germanium diselenide (GeSe₂) (Fdd2, no. 43), P interstitial (Pᵢ) by an ML model of the study of a defect (r2SCAN, against HSE06's band edges, with one trapped carrier's self-interaction removed) (remark: further charges may be stable) => defect's formation energy in mid-gap, under the growth that favours it 1.43 eV
CdBeSe₂ (I4̄2d, no. 122), P substituting for Se (PSe) by an ML model of the study of a defect (r2SCAN, against HSE06's band edges, with one trapped carrier's self-interaction removed) (remark: further charges may be stable) => defect's formation energy in mid-gap, under the growth that favours it 0.65 eV
Rb₃Ag(SeO₄)₂ (P3̄m1, no. 164), Se self-interstitial (Seᵢ), in the growth that favours it most by ML-r2SCAN with HSE06 band edges (remark: further charges may be stable) => formation energy with Fermi level in mid gap 3.40 eV
boron arsenide (BAs) (F4̄3m, no. 216), C substituting for As (CAs), in the growth that favours it most by ML-r2SCAN with HSE06 band edges (remark: further charges may be stable) => formation energy with Fermi level in mid gap 1.55 eV